Surrogate-model predictions for known or invented materials

When ML tin diselenide in contact with thallium (0001) is calculated with ML-r2SCAN+rVV10 with HSE06 band edges (remark: this method failed a lab check), the electron barrier is 0.04 eV.